Estimated by a model fitted to DFT

{"formula": "orthorhombic Pt₂Ge₃(001) on top of trigonal ZrTe₂(0001)", "xc": "ML-predicted r²SCAN+rVV10", "ideal work of separation [J m⁻²]": 0.6}
{"formula": "hexagonal Be(0001) on top of B20 PdGa(100)", "xc": "ML-predicted r²SCAN+rVV10", "ideal work of separation [J m⁻²]": 2.42}
{"formula": "hexagonal Hf₃Al₃C₅(0001) on top of delafossite PtCoO₂(01-12)", "xc": "ML-predicted r²SCAN+rVV10", "ideal work of separation [J m⁻²]": 3.47}
{"formula": "cubic CoGa(110) on top of cubic LuPd(110)", "xc": "ML-predicted r²SCAN+rVV10", "ideal work of separation [J m⁻²]": 2.91}
{"formula": "Pm-3m Ti3AlC(110) on P3121 GeO2(10-11)", "xc": "ML-predicted r²SCAN+rVV10", "remark": "this method failed a lab check: work of separation", "ideal work of separation [J m⁻²]": 3.93}
{"formula": "β-K₂SO₄(100) on top of α-BiNbO₄(010)", "xc": "ML-predicted r²SCAN+rVV10", "ideal work of separation [J m⁻²]": 0.61}
{"formula": "P4/mcc NbTe4(100) on I41/amd GdVO4(100)", "xc": "ML-predicted r²SCAN+rVV10", "remark": "this method failed a lab check: work of separation", "ideal work of separation [J m⁻²]": 0.41}
{"formula": "cubic AuZn(110) on top of fcc Rh(100)", "xc": "ML-predicted r²SCAN+rVV10", "ideal work of separation [J m⁻²]": 4.29}
{"formula": "anti-ThCr2Si2-type Gd₂BiO₂(101) on top of orthorhombic IrGe(001)", "xc": "ML-predicted r²SCAN+rVV10", "ideal work of separation [J m⁻²]": 1.61}
{"formula": "Fm-3m Pb(100) on I-42m Cu2HgGeS4(001)", "xc": "ML-predicted r²SCAN+rVV10", "remark": "this method failed a lab check: work of separation", "ideal work of separation [J m⁻²]": 0.55}
{"formula": "δ-Ni₂Si(100) on top of β-Mg₂V₂O₇(001)", "xc": "ML-predicted r²SCAN+rVV10", "remark": "this method failed a lab check: work of separation", "ideal work of separation [J m⁻²]": 1.45}
{"formula": "antiperovskite Ti₃InN(111) on top of monoclinic Zn₂V₂O₇(110)", "xc": "ML-predicted r²SCAN+rVV10", "remark": "this method failed a lab check: work of separation", "ideal work of separation [J m⁻²]": 3.01}